{"formula": "Zr6Bi6WO24", "sg": "#36", "case": "(011) slab, from the bulk band edges", "xc": "ML-HSE", "ionization energy [eV]": 7.31}
{"formula": "NdAgO2", "sg": "P-421m", "xc": "ML-r²SCANh", "remark": "without LO-TO splitting", "ω_max(Γ) [cm-1]": 563}
{"formula": "crystalline Nb3Ta/amorphous Al2O3 gate stack", "xc": "ML-r²SCAN", "remark": "a learned potential made the glass; this method failed a lab check", "metal gate effective work function [eV]": 3.95}
{"formula": "I41/amd Zr9S2 (001)/Immm CsS (011) junction", "xc": "ML-r²SCAN+rVV10", "remark": "this method failed a lab check", "W_sep [J/m2]": 2.07}